Estimated by a model fitted to DFT

compound  symmetry  case  method  remark  result
α-Al₂O₃  R-3c  (Ga(O) + Coᵢ) complex  ML-HSE06 hybrid DFT  shallow levels aren't counted  (1-/2-) CTL above the VBM 7.4 eV
α-quartz SiO₂  P3₂21  (Y(Si) + Zr(Si)) complex  estimated HSE06 hybrid DFT  -  binding energy of the complex (neutral pair from neutral constituents, positive means attraction) 0.42 eV
3C-SiC  -  V(C)-mediated Y(C) diffusion, q=-2  ML-estimated r2SCAN meta-GGA  -  migration barrier 4.73 eV
monoclinic HfO₂  -  diffusion of interstitial W, q=+1  surrogate r2SCAN meta-GGA  -  migration barrier 2.97 eV
beta-Ga₂O₃  C2/m  (Cd(Ga) + Li(Ga)) complex  estimated HSE06 hybrid DFT  -  binding energy of the complex (EF = Ev + Eg/2, positive means attraction) -0.58 eV
monoclinic ZrO2  P21/c  Si on O's site next to interstitial F  surrogate HSE06 hybrid DFT  shallow levels aren't counted  (3+/1+) CTL above the VBM 2.95 eV